Estimates for ideal, clean interfaces

Q: What does ML-predicted r2SCAN+rVV10 give for the tetragonal Ta2Ni (101)/cubic SrF2 (110) interface (remark: this method failed a lab check: work of separation)?
A: The work of separation is 0.91 J/m².

Task: estimate the ML-predicted r2SCAN+rVV10 result for the cubic PdCu3 (100)/Heusler Co2MnSn (111) interface.
Answer: work of separation 3.64 J/m²

Q: What does ML-predicted r2SCAN+rVV10 give for F-43m VFeSb(110) on F-43m CuI(110)?
A: The work of separation is 1.58 J/m².

Q: What does ML-predicted r2SCAN+rVV10 give for Pmmn RuB2(100) on P-3m1 Co2AlSi2(01-11)?
A: The work of separation is 3.4 J/m².

Task: estimate the ML-predicted r2SCAN+rVV10 result for the hexagonal NiAs (10-10)/orthorhombic Nb2C (100) interface.
Answer: work of separation 3.6 J/m²

Q: What does ML-predicted r2SCAN+rVV10 give for Li (110) on a Mo-terminated cubic perovskite-type SrMoO3 (001) substrate (remark: this method has passed no lab check, and failed one on pairs that react)?
A: The work of separation is 1.7 J/m².

Task: estimate the ML-predicted r2SCAN+rVV10 result for the C15 NdPt2 (110)/tetragonal MoO2 (100) interface.
Answer: work of separation 2.22 J/m²

Task: estimate the ML-predicted r2SCAN+rVV10 result for the fluorite-type HgF2 (110)/rock-salt CdO (100) interface.
Answer: work of separation 1.05 J/m²

Task: estimate the ML-predicted r2SCAN+rVV10 result for the scheelite-type CaZnF4 (101)/orthorhombic SrN6 (113) interface.
Answer: work of separation 0.97 J/m²

Task: estimate the ML-predicted r2SCAN+rVV10 result for the tetragonal LuPO4 (110)/α-BaCu2S2 (001) interface.
Answer: work of separation 0.55 J/m²

Task: estimate the ML-predicted r2SCAN+rVV10 result for the fcc Pb (110)/tetragonal CuAlS2 (110) interface (remark: this method failed a lab check: work of separation).
Answer: work of separation 0.53 J/m²

Q: What does ML-predicted r2SCAN+rVV10 give for the MAX-phase Ti2AlN (0001)/hexagonal Mg (10-11) interface?
A: The work of separation is 2.75 J/m².

Task: estimate the ML-predicted r2SCAN+rVV10 result for the 1T-PtTe2 (0001)/4H-CdBr2 (0001) [4H polytype] interface (remark: this method failed a lab check: work of separation).
Answer: work of separation 0.27 J/m²

Task: estimate the ML-predicted r2SCAN+rVV10 result for the bcc W (111)/rhombohedral PdCoO2 (0001) interface.
Answer: work of separation 5.51 J/m²

Task: estimate the ML-predicted r2SCAN+rVV10 result for the cubic ScPt3 (111)/tetragonal CuAlSe2 (103) interface (remark: this method failed a lab check: work of separation).
Answer: work of separation 1.94 J/m²

Task: estimate the ML-predicted r2SCAN+rVV10 result for the cubic Ni3Ge (110)/trigonal CaI2 (0001) interface (remark: this method failed a lab check: work of separation).
Answer: work of separation 0.6 J/m²

Q: What does ML-predicted r2SCAN+rVV10 give for P4/nmm CaHCl(001) on Cmcm Sr2Ta2O7(010)?
A: The work of separation is 0.5 J/m².

Q: What does ML-predicted r2SCAN+rVV10 give for the trigonal SrMg2Bi2 (0001)/cubic BaZrO3 (110) interface?
A: The work of separation is 1.02 J/m².

Q: What does ML-predicted r2SCAN+rVV10 give for the antifluorite Rh2P (111)/AlB2-type YSi2 (10-10) interface?
A: The work of separation is 2.71 J/m².

Q: What does ML-predicted r2SCAN+rVV10 give for the rhombohedral LaAlO3 (11-20)/cubic GaP (110) interface?
A: The work of separation is 1.83 J/m².

Task: estimate the ML-predicted r2SCAN+rVV10 result for the hexagonal Ni3N (10-11)/orthorhombic Ag3Sn (021) interface.
Answer: work of separation 2.99 J/m²

Task: estimate the ML-predicted r2SCAN+rVV10 result for the orthorhombic Nb2B3 (010)/orthorhombic AlGaN2 (010) [wurtzite (10-10)] interface (remark: this method failed a lab check: work of separation).
Answer: work of separation 2.86 J/m²

Task: estimate the ML-predicted r2SCAN+rVV10 result for V (110) on a N-terminated δ-MoN-type MoN (11−20) substrate (remark: this method has passed no lab check, and failed one on pairs that react).
Answer: work of separation 4.71 J/m²

Task: estimate the ML-predicted r2SCAN+rVV10 result for the hcp Er (0001)/hexagonal Sr (10-10) interface.
Answer: work of separation 1.4 J/m²

Q: What does ML-predicted r2SCAN+rVV10 give for the orthorhombic PtGe (011)/tetragonal ZrH2 (101) interface?
A: The work of separation is 2.2 J/m².

Q: What does ML-predicted r2SCAN+rVV10 give for the C15 ScNi2 (100)/orthorhombic Ca2Sn (100) interface (remark: this method failed a lab check: work of separation)?
A: The work of separation is 2.01 J/m².

Task: estimate the ML-predicted r2SCAN+rVV10 result for the orthorhombic SiSe2 (010)/orthorhombic PdP2O6 (010) interface.
Answer: work of separation 0.2 J/m²

Q: What does ML-predicted r2SCAN+rVV10 give for the fcc Al (110)/tetragonal W2B (211) interface?
A: The work of separation is 3.75 J/m².

Task: estimate the ML-predicted r2SCAN+rVV10 result for P6/mmm AlB2(10-11) on I41/amd LuPO4(110) (remark: this method failed a lab check: work of separation).
Answer: work of separation 0.69 J/m²

Task: estimate the ML-predicted r2SCAN+rVV10 result for Fm-3m ScSb(100) on Im-3 IrAs3(100) (remark: this method failed a lab check: work of separation).
Answer: work of separation 1.11 J/m²

Q: What does ML-predicted r2SCAN+rVV10 give for the tetragonal SnO2 (100)/rhombohedral KPrTe2 (10-14) interface?
A: The work of separation is 0.96 J/m².

Q: What does ML-predicted r2SCAN+rVV10 give for the cubic FeRh (100)/cubic GeTe (100) interface (remark: this method failed a lab check: work of separation)?
A: The work of separation is 2.35 J/m².